Estimated by a model fitted to DFT

* carbon (C) (Fd-3m), defect pair of substitutional antimony and substitutional iron: ML-predicted HSE06 E_bind for (Fe_{C}-Sb_{C}) (q = +1) formed from Fe_{C} (q = 0) + Sb_{C} (q = +1) (energy cost of separating the pair) -0.11 eV
* cubic indium phosphide (F-43m), defect pair of silicon at the indium position and antimony at the indium position: ML-HSE06 E_bind for (Sb_{In}-Si_{In}) (q = +2) formed from Sb_{In} (q = +1) + Si_{In} (q = +1) (energy cost of separating the pair) -0.23 eV
* monoclinic ZrO2 (P21/c), Na on Zr's site next to interstitial C: estimated HSE06 E_bind for neutral pair from neutral constituents (energy cost of separating the pair) 7.67 eV
* ceria (CeO2) (Fm-3m), Ga on O's site next to interstitial Cu: ML-predicted HSE06 E_bind for neutral pair from neutral constituents (energy cost of separating the pair) 1.73 eV
* wurtzite aluminum nitride, defect pair of interstitial cobalt and an aluminum vacancy: ML-HSE06 E_bind for (V_{Al}-Co_{i}) (q = 0) formed from V_{Al} (q = -1) + Co_{i} (q = +1) (energy cost of separating the pair) 4.31 eV
* α-alumina, defect pair of tin at the aluminum position and magnesium at the aluminum position: ML-predicted HSE06 E_bind for neutral pair from neutral constituents (energy cost of separating the pair) 5.82 eV
* sphalerite zinc selenide, defect pair of zirconium at the zinc position and arsenic at the selenium position: surrogate HSE06 E_bind for neutral pair from neutral constituents (energy cost of separating the pair) 2.18 eV
* 4H-SiC (P63mc), N on C's site next to interstitial Mn: surrogate HSE06 E_bind for neutral pair from neutral constituents (energy cost of separating the pair) 1.01 eV
* HfZrO4 (Pc), Li on Hf's site next to Sb on Hf's site, an ordered alloy: estimated HSE06 E_bind for (Li_{Hf}-Sb_{Hf}) (q = 0) formed from Li_{Hf} (q = -1) + Sb_{Hf} (q = +1) (energy cost of separating the pair) 0.51 eV
* c-boron nitride, defect pair of lithium at the boron position and chlorine at the nitrogen position: ML-estimated HSE06 E_bind for neutral pair from neutral constituents (energy cost of separating the pair) 10.9 eV
* diamond-cubic germanium, defect pair of substitutional antimony and substitutional beryllium: ML-predicted HSE06 E_bind for EF at the CBM (energy cost of separating the pair) 0.76 eV
* anatase TiO2 (I41/amd), F on O's site next to Re on Ti's site: ML-HSE06 E_bind for (F_{O}-Re_{Ti}) (q = +2) formed from F_{O} (q = +1) + Re_{Ti} (q = +1) (energy cost of separating the pair) -0.23 eV
* InGaZnO4 (P2/m), Mg on Zn's site next to Sc on In's site, an ordered alloy: surrogate HSE06 E_bind for EF at the CBM (energy cost of separating the pair) 0.02 eV
* wurtzite GaN (P63mc), Hf on Ga's site next to P on N's site: ML-HSE06 E_bind for EF at the VBM (energy cost of separating the pair) -0.38 eV
* wurtzite zinc oxide (P63mc), defect pair of interstitial iron and carbon at the zinc position: surrogate HSE06 E_bind for (C_{Zn}-Fe_{i}) (q = +2) formed from C_{Zn} (q = +1) + Fe_{i} (q = +1) (energy cost of separating the pair) 1.45 eV
* c-silicon, defect pair of substitutional palladium and substitutional gallium: ML-predicted HSE06 E_bind for (Ga_{Si}-Pd_{Si}) (q = -1) formed from Ga_{Si} (q = -1) + Pd_{Si} (q = 0) (energy cost of separating the pair) 0.38 eV
* B1 magnesium oxide, defect pair of niobium at the magnesium position and iron at the magnesium position: ML-estimated HSE06 E_bind for EF at the CBM (energy cost of separating the pair) 0.78 eV
* monoclinic hafnium oxide (P21/c), defect pair of tungsten at the hafnium position and manganese at the hafnium position: ML-estimated HSE06 E_bind for neutral pair from neutral constituents (energy cost of separating the pair) 2.6 eV
* zircon-type ZrSiO4, defect pair of tungsten at the silicon position and lanthanum at the silicon position: ML-estimated HSE06 E_bind for (La_{Si}-W_{Si}) (q = 0) formed from La_{Si} (q = -1) + W_{Si} (q = +1) (energy cost of separating the pair) 0.46 eV
* cubic Sc2O3 (Ia-3), Li on Sc's site next to interstitial Cu: estimated HSE06 E_bind for neutral pair from neutral constituents (energy cost of separating the pair) 7.34 eV
* C-type yttrium oxide, defect pair of sodium at the yttrium position and chlorine at the oxygen position: ML-predicted HSE06 E_bind for (Cl_{O}-Na_{Y}) (q = +3) formed from Cl_{O} (q = +3) + Na_{Y} (q = 0) (energy cost of separating the pair) 2.17 eV
* α-tin monoxide (P4/nmm), defect pair of interstitial nitrogen and strontium at the tin position: estimated HSE06 E_bind for (Sr_{Sn}-N_{i}) (q = +1) formed from Sr_{Sn} (q = 0) + N_{i} (q = +1) (energy cost of separating the pair) 0.28 eV
* β-Si3N4 (P63/m), O on N's site next to Y on Si's site: ML-predicted HSE06 E_bind for (O_{N}-Y_{Si}) (q = -2) formed from O_{N} (q = -1) + Y_{Si} (q = -1) (energy cost of separating the pair) 0.38 eV
* zinc-blende aluminum arsenide, defect pair of interstitial copper and carbon at the aluminum position: ML-estimated HSE06 E_bind for EF at the VBM (energy cost of separating the pair) -0.04 eV